Learned estimates of DFT results for real and hypothetical materials (not simulated directly):

We ran ML-DFT (r2SCAN) on VCa2O4F [C2/c, monoclinic] (remark: without LO-TO splitting) and found that its highest Γ-point phonon frequency is 911 cm-1.
When Sr2Zr3S6IO4 [P-1] is calculated with ML-DFT (r2SCAN) (remark: without LO-TO splitting), the highest Γ-point phonon frequency is 740 cm-1.
When Li3VO3S [R3c] is calculated with ML-DFT (r2SCAN) (remark: without LO-TO splitting), the highest Γ-point phonon frequency is 891 cm-1.
When K2ZrO2(O2) [Cmcm] is calculated with ML-DFT (r2SCAN) (remark: without LO-TO splitting), the highest Γ-point phonon frequency is 913 cm-1.
We ran ML-DFT (r2SCAN) on TlBaGeH [Cm, monoclinic] (remark: without LO-TO splitting) and found that its highest Γ-point phonon frequency is 1451 cm-1.
When TeAl2As2O10H2 [C2/m, monoclinic] is calculated with ML-r²SCAN+U (remark: without LO-TO splitting), the highest Γ-point phonon frequency is 3651 cm-1.
We ran ML-r²SCAN+rVV10 on Sr9MnH2I13Br [P-1] (remark: without LO-TO splitting) and found that its highest Γ-point phonon frequency is 841 cm-1.
When CrGa2GeH2O8 [Ama2] is calculated with ML-r²SCAN+U (remark: without LO-TO splitting), the highest Γ-point phonon frequency is 3414 cm-1.
We ran ML-r²SCAN+U on Mn2VO3(PO4) [Cm] (remark: without LO-TO splitting) and found that its highest Γ-point phonon frequency is 1052 cm-1.
When NiMgF4 [Cmc21, orthorhombic] is calculated with ML-r²SCAN+U (remark: without LO-TO splitting), the highest Γ-point phonon frequency is 550 cm-1.
When CoTi3O8 [R-3m] is calculated with ML-r²SCAN+U+rVV10 (remark: without LO-TO splitting), the highest Γ-point phonon frequency is 767 cm-1.
When Li6MgBr2Cl6 [Fm-3m] is calculated with ML-DFT (r2SCAN) (remark: without LO-TO splitting), the highest Γ-point phonon frequency is 364 cm-1.
We ran ML-DFT (r2SCAN) on CaSeO3 [Pnma, orthorhombic] (remark: without LO-TO splitting) and found that its highest Γ-point phonon frequency is 800 cm-1.
When Np3Zr4KTe2O21 [Pm, monoclinic] is calculated with ML-r²SCANh (remark: without LO-TO splitting), the highest Γ-point phonon frequency is 839 cm-1.
When FeV2O6 [C2/m] is calculated with ML-r²SCAN+U (remark: without LO-TO splitting), the highest Γ-point phonon frequency is 915 cm-1.
We ran ML-r²SCAN+rVV10 on VF5 [P212121, orthorhombic] (remark: without LO-TO splitting) and found that its highest Γ-point phonon frequency is 853 cm-1.
When CdZn3O4 [Pmn21] is calculated with ML-DFT (r2SCAN) (remark: without LO-TO splitting), the highest Γ-point phonon frequency is 542 cm-1.
We ran ML-r²SCAN+U on Ba3TiTcMo6O16 [Pnma] (remark: without LO-TO splitting) and found that its highest Γ-point phonon frequency is 753 cm-1.
When ZnBeTe2 [R3m] is calculated with ML-DFT (r2SCAN) (remark: without LO-TO splitting), the highest Γ-point phonon frequency is 459 cm-1.
We ran ML-DFT (r2SCAN) on Ti2CaF10 [C2, monoclinic] (remark: without LO-TO splitting) and found that its highest Γ-point phonon frequency is 713 cm-1.
When Ta2AlB [P63/mmc] is calculated with ML-DFT (r2SCAN) (remark: without LO-TO splitting), the highest Γ-point phonon frequency is 653 cm-1.
We ran ML-DFT (r2SCAN) on SnTi2Al2Si2O13 [P312, trigonal] (remark: without LO-TO splitting) and found that its highest Γ-point phonon frequency is 1046 cm-1.
When C34H32Cl4CuN6O2 [P-1, triclinic] is calculated with ML-r²SCAN+rVV10 (remark: without LO-TO splitting), the highest Γ-point phonon frequency is 3466 cm-1.
We ran ML-DFT (r2SCAN) on PtTl2TiNa2F12 [P-1, triclinic] (remark: without LO-TO splitting) and found that its highest Γ-point phonon frequency is 633 cm-1.
When V3CrCa4O12 [I41/a, tetragonal] is calculated with ML-r²SCAN+U (remark: without LO-TO splitting), the highest Γ-point phonon frequency is 787 cm-1.
We ran ML-DFT (r2SCAN) on Hf3Mn2Si4 [Pa-3] (remark: without LO-TO splitting) and found that its highest Γ-point phonon frequency is 408 cm-1.
When NiRhNbO6 [P-3m1] is calculated with ML-r²SCAN+U (remark: without LO-TO splitting), the highest Γ-point phonon frequency is 742 cm-1.
When TiMgO2F2 [Pc, monoclinic] is calculated with ML-DFT (r2SCAN) (remark: without LO-TO splitting), the highest Γ-point phonon frequency is 798 cm-1.
We ran ML-r²SCAN+rVV10 on Al2GaAg3Se6 [I-4, tetragonal] (remark: without LO-TO splitting) and found that its highest Γ-point phonon frequency is 366 cm-1.
When YHZnP2 [P3m1] is calculated with ML-DFT (r2SCAN) (remark: without LO-TO splitting), the highest Γ-point phonon frequency is 1468 cm-1.
When SnGe8S12 [P312, trigonal] is calculated with ML-DFT (r2SCAN) (remark: without LO-TO splitting), the highest Γ-point phonon frequency is 382 cm-1.
We ran ML-r²SCAN+rVV10 on LiSiS [R-3m, rhombohedral] (remark: without LO-TO splitting) and found that its highest Γ-point phonon frequency is 548 cm-1.